Surrogate-model predictions

Within ML-r2SCAN+rVV10, P2/c MgWO4(110) on C2/m BaBiO3(10-1) is found to have a separation work of 1.1 J/m2. Within ML-r2SCAN+rVV10, LaCuO$_{3}$(11$\bar{2}$0) [R$\bar{3}$c] on top of SrNb$_{2}$O$_{6}$(010) [P2$_{1}$/c] (remark: this method failed a lab check: work of separation) is found to have a separation work of 1.9 J/m2. TaAs(001) [I4$_{1}$md] on top of Nb$_{5}$Si$_{3}$(110) [I4/mcm] was studied in ML-r2SCAN+rVV10, where its separation work equals 5.3 J/m2. Within ML-r2SCAN+rVV10, P63/mmc Zr(0001) on Pm-3m ScRh3(111) is found to have a separation work of 4.8 J/m2. Fm-3m PbSe(100) on P42/mnm FeGa3(001) was studied in ML-r2SCAN+rVV10, where its separation work equals 0.9 J/m2. Ta$_{2}$Ni(110) [I4/mcm] on top of SeO$_{2}$(100) [P4$_{2}$/mbc] was studied in ML-r2SCAN+rVV10 (remark: this method failed a lab check: work of separation), where its separation work equals 6.5 J/m2. P6422 TaSi2(10-11) on Fd-3m Ge(111) was studied in ML-r2SCAN+rVV10 (remark: this method failed a lab check: work of separation), where its separation work equals 2.2 J/m2. Within ML-r2SCAN+rVV10, YCu$_{5}$(10$\bar{1}$0) [P6/mmm] on top of Ag$_{3}$Sn(100) [Pmmn] is found to have a separation work of 2.2 J/m2. Pm-3m PaIr3(100) on I4/mcm Mo2B(101) was studied in ML-r2SCAN+rVV10, where its separation work equals 5.3 J/m2. Within ML-r2SCAN+rVV10, LaMg$_{3}$(111) [Fm$\bar{3}$m] on top of LaMg$_{2}$(100) [Fd$\bar{3}$m] is found to have a separation work of 1.8 J/m2. Within ML-r2SCAN+rVV10, CuAu(110) [P4/mmm] on top of Ge(100) [Fd$\bar{3}$m] (remark: this method failed a lab check: work of separation) is found to have a separation work of 2.5 J/m2. Pm-3m ZrRu(100) on R-3m CuAlO2(01-12) was studied in ML-r2SCAN+rVV10 (remark: this method failed a lab check: work of separation), where its separation work equals 2.2 J/m2.